Estimates for ideal, clean interfaces

1. MgAg(110) [Pm-3m]/Ar(100) [Fm-3m] junction: ML-estimated r²SCAN+rVV10 (remark: this method failed a lab check: work of separation) interface separation energy 0.17 J m⁻²
2. Fm-3m Co(111) on Pm-3m Ni3Si(111): ML-estimated r²SCAN+rVV10 interface separation energy 4.86 J m⁻²
3. Mo2C(101) [Pbcn]/Ac(111) [Fm-3m] junction: ML-estimated r²SCAN+rVV10 interface separation energy 3.01 J m⁻²
4. CaZrO3(100) [Pnma]/WSe2(0001) [P63/mmc] junction: ML-estimated r²SCAN+rVV10 interface separation energy 0.39 J m⁻²